Learned estimates of DFT results

When the (111̄) face of Cu₆Ge₅ (space group C2/c) is calculated with ML-RPBE, the work function φ is 4.37 eV.